Tm3S4 (#139) | ML-r2SCAN+rVV10 | modulus of rigidity 54 GPa
Sr6La4Al3Ge15Pd12Au2 (C2) | ML-r²SCAN | ΔHf -0.8 eV atom⁻¹
AlPoCl (Pnnm), Y on Po's site, in the growth that favours it most | ML-r2SCAN+rVV10 with HSE06 band edges (remark: further charges may be stable) | E_form (EF at midgap) 3.3 eV
ScHfVB6 (P-6m2) | ML-r2SCAN+rVV10 | modulus of rigidity 249 GPa
Fd-3m Y2Ti2O7(110) on Pnma GeS(001) | ML-r2SCAN+rVV10 (remark: this method failed a lab check) | work of separation (WoS) 0.5 J m-2
(10-11)-oriented Mg2In surface (#189) | ML-r²SCAN | surface energy per unit area 0.7 J m-2
Cr3Mo on an amorphous hafnium oxide substrate | ML-r²SCAN (remark: a learned potential made the glass; this method failed a lab check) | WF_eff 3.9 eV
BiInS2 (#166), neutral vacancy on the In sublattice, In-rich limit | ML-r2SCAN+rVV10 | formation energy 0.5 eV
amorphous Ta47Zr41B12 oxide | ML-r2SCAN+rVV10 (remark: a learned potential made the glass) | elastic modulus 103 GPa
fcc palladium (100)/grossite calcium dialuminate (11-1) interface | ML-r2SCAN+rVV10 with HSE06 band edges (remark: this method failed a lab check) | n-type SBH 3.2 eV
crystalline MoNi on amorphous Al2O3 | ML-r²SCAN (remark: a learned potential made the glass; this method failed a lab check) | WF_eff 4.4 eV
Mn2Hf3S8 (#12) | ML-r2SCAN+rVV10 (remark: without LO-TO splitting) | highest-frequency Γ mode without LO–TO splitting 362 1/cm
cubic ceria (111) on trigonal AgScSe2 (0001) | ML-r2SCAN+rVV10 (remark: this method failed a lab check) | work of separation (WoS) 0.8 J m-2
Nb2GeN (P63/mmc) | ML-r2SCAN+rVV10 | ΔHf -0.8 eV atom⁻¹
Th2Au (Pnma), (101) surface | ML-r²SCAN | electron work function 3.3 eV
V10C7 (#12) | ML-r²SCAN | ρ(300 K) 75 μΩ-cm